Machine-learning estimates for materials that may not exist (not simulated directly)

ML-r²SCAN gives Cs9Zn2W6N27 in P-3m1 an ε∞ (r2SCAN) of 3.7. ML-HSE06 predicts that C30H22Cl4CuN8O4 in P-1 has a high-frequency dielectric constant ε∞ of 3.0.